| compound | space group | method | net magnetic moment [μB per atom] |
|---|---|---|---|
| monoclinic ZrMg9 | C2/m | ML-DFT-r2SCAN | 0.001 |
| tetragonal SrMn4O8 | I4/m | ML-DFT-HSE06 | 0.002 |